ML estimates for materials that may not exist:

With ML-r2SCAN with spin–orbit coupling, we obtain for UMgBa₂O₆ (#14) a valence spin splitting coefficient α of 0.0000 eV Å.